Surrogate-model predictions for real and hypothetical materials.

With ML-r2SCAN, we obtain for MgPd2Pt5 (I4/mmm) a Fermi-level density of states of 1.0 per eV per atom. Calculations on Ba3YZr6Nb2Pt6Au2 (P4mm, #99) with ML-r2SCAN yield a Fermi-level density of states of 0.6 per eV per atom. With ML-r2SCAN, we obtain for Ba2TiCoCu2Ru (Amm2, #38) a Fermi-level density of states of 0.56 per eV per atom. With ML-r2SCAN, we obtain for Ta5Al5Ga3Hg2 (I4mm) a Fermi-level density of states of 0.34 per eV per atom.